Estimates for ideal, clean interfaces

hexagonal NiSb(10-10)/rhombohedral Sb(0001) interface by ML-estimated r2SCAN+rVV10 → work of separation 0.5 J/m²
monoclinic Nb2O5(111)/tetragonal SnO2(110) interface by ML-estimated r2SCAN+rVV10 → work of separation 0.95 J/m²
orthorhombic Ba2In2O5(100)/tetragonal AgInS2(101) interface by ML-estimated r2SCAN+rVV10 → work of separation 1.99 J/m²
cubic LaNi2(111)/α-Ti3AlC2(0001) interface by ML-estimated r2SCAN+rVV10 → work of separation 2.94 J/m²
P6/mmm ThIr5(11-21) on I-42m V3S(101) by ML-estimated r2SCAN+rVV10 → work of separation 4.87 J/m²
tetragonal MnIr(112)/Cu3Au-type VIr3(100) interface by ML-estimated r2SCAN+rVV10 → work of separation 5.14 J/m²
rhombohedral Ti2O3(11-20)/trigonal La2O2S(01-11) interface by ML-estimated r2SCAN+rVV10 (remark: this method failed a lab check: work of separation) → work of separation 0.89 J/m²
Cmcm YGe3(010) on Fm-3m K2PtCl6(110) by ML-estimated r2SCAN+rVV10 (remark: this method failed a lab check: work of separation) → work of separation 2.16 J/m²
monoclinic ZrTe3(001)/tetragonal AgLaOS(102) interface by ML-estimated r2SCAN+rVV10 (remark: this method failed a lab check: work of separation) → work of separation 0.53 J/m²
P63/mmc Ti2GaN(0001) on P63/mmc Nb2GaC(0001) by ML-estimated r2SCAN+rVV10 → work of separation 5.41 J/m²
γ-Ni(100)/orthorhombic SrZnO2(001) interface by ML-estimated r2SCAN+rVV10 (remark: this method failed a lab check: work of separation) → work of separation 1.87 J/m²
Ca-terminated orthorhombic perovskite-structured CaSnO3(010) covered by Zn(0001) by ML-estimated r2SCAN+rVV10 (remark: this method failed a lab check: a work of adhesion's change between two substrates) → work of separation 0.85 J/m²